Machine-learning estimates, not calculations

{"formula": "hexagonal Re(0001) deposited on cubic Fe(110)", "xc": "estimated r2SCAN+rVV10", "ideal work of separation (W_sep) [J/m2]": 5.4}
{"formula": "P4/mmm MnPt(101) on P4/mmm CoPt(100)", "xc": "estimated r2SCAN+rVV10", "ideal work of separation (W_sep) [J/m2]": 4}
{"formula": "Al(001)/NbC(110) (rock salt type)", "xc": "estimated r2SCAN+rVV10", "remark": "this method has passed no lab check, and failed one on pairs that react", "separation work [J/m2]": 3.4}
{"formula": "orthorhombic ScSi(001) deposited on orthorhombic LaRh(010)", "xc": "estimated r2SCAN+rVV10", "ideal work of separation (W_sep) [J/m2]": 1.9}
{"formula": "cubic Ir(111) deposited on orthorhombic CuSbS2(001)", "xc": "estimated r2SCAN+rVV10", "remark": "this method failed a lab check: work of separation", "ideal work of separation (W_sep) [J/m2]": 1.9}
{"formula": "hexagonal Tc(0001) deposited on rhombohedral YI3(0001)", "xc": "estimated r2SCAN+rVV10", "remark": "this method failed a lab check: work of separation", "ideal work of separation (W_sep) [J/m2]": 0.5}
{"formula": "cubic HfRu(111) deposited on cubic SiGe(110)", "xc": "estimated r2SCAN+rVV10", "remark": "this method failed a lab check: work of separation", "ideal work of separation (W_sep) [J/m2]": 3.8}
{"formula": "cubic TaC(100) deposited on half-Heusler TaRuSb(100)", "xc": "estimated r2SCAN+rVV10", "remark": "this method failed a lab check: work of separation", "ideal work of separation (W_sep) [J/m2]": 2.2}
{"formula": "cubic CdSe(111)A deposited on rhombohedral Sb2Te3(0001)", "xc": "estimated r2SCAN+rVV10", "ideal work of separation (W_sep) [J/m2]": 0.3}
{"formula": "cubic LaMg2(111) deposited on rhombohedral Sr3P2O8(0001)", "xc": "estimated r2SCAN+rVV10", "remark": "this method failed a lab check: work of separation", "ideal work of separation (W_sep) [J/m2]": 0.6}
{"formula": "TaN(10-11) (P-62m) deposited on tetragonal Ta3B2(110)", "xc": "estimated r2SCAN+rVV10", "ideal work of separation (W_sep) [J/m2]": 4.6}
{"formula": "orthorhombic PtGe2(101) deposited on tetragonal BaHfN2(001)", "xc": "estimated r2SCAN+rVV10", "remark": "this method failed a lab check: work of separation", "ideal work of separation (W_sep) [J/m2]": 1}
{"formula": "cubic Nb3Al2C(100) deposited on hexagonal Be(10-10)", "xc": "estimated r2SCAN+rVV10", "ideal work of separation (W_sep) [J/m2]": 3.5}
{"formula": "cubic YbHg(110) deposited on cubic ZrO2(111)", "xc": "estimated r2SCAN+rVV10", "remark": "this method failed a lab check: work of separation", "ideal work of separation (W_sep) [J/m2]": 1.3}
{"formula": "P63/mcm Mn5Ge3(10-10) on C2/c BiVO4(010)", "xc": "estimated r2SCAN+rVV10", "remark": "this method failed a lab check: work of separation", "ideal work of separation (W_sep) [J/m2]": 1.2}
{"formula": "monoclinic MoO2(10-1) deposited on fcc Au(111)", "xc": "estimated r2SCAN+rVV10", "ideal work of separation (W_sep) [J/m2]": 0.6}
{"formula": "Pm-3m TmAu(110) on F-43m ZnTe(110)", "xc": "estimated r2SCAN+rVV10", "remark": "this method failed a lab check: work of separation", "ideal work of separation (W_sep) [J/m2]": 1.4}
{"formula": "body-centered tetragonal In(001) deposited on cubic InP(110)", "xc": "estimated r2SCAN+rVV10", "remark": "this method failed a lab check: work of separation", "ideal work of separation (W_sep) [J/m2]": 0.9}
{"formula": "B2 YAg(111) deposited on orthorhombic Hf3AlN(010)", "xc": "estimated r2SCAN+rVV10", "ideal work of separation (W_sep) [J/m2]": 3.1}
{"formula": "NaCl-type NdSb(100) deposited on Chevrel-phase Mo3Te4(10-11)", "xc": "estimated r2SCAN+rVV10", "ideal work of separation (W_sep) [J/m2]": 0.8}
{"formula": "orthorhombic Cu2GeTe3(101) deposited on delafossite PtCoO2(0001)", "xc": "estimated r2SCAN+rVV10", "ideal work of separation (W_sep) [J/m2]": 3.3}
{"formula": "monoclinic CuAl(001) deposited on trigonal BaMg2Sb2(0001)", "xc": "estimated r2SCAN+rVV10", "remark": "this method failed a lab check: work of separation", "ideal work of separation (W_sep) [J/m2]": 1.5}
{"formula": "I4/mmm HfH2(101) on P213 ZrOS(100)", "xc": "estimated r2SCAN+rVV10", "remark": "this method failed a lab check: work of separation", "ideal work of separation (W_sep) [J/m2]": 1.9}
{"formula": "trigonal Ti2O(01-11) deposited on zircon-type NbBO4(110)", "xc": "estimated r2SCAN+rVV10", "remark": "this method failed a lab check: work of separation", "ideal work of separation (W_sep) [J/m2]": 2.4}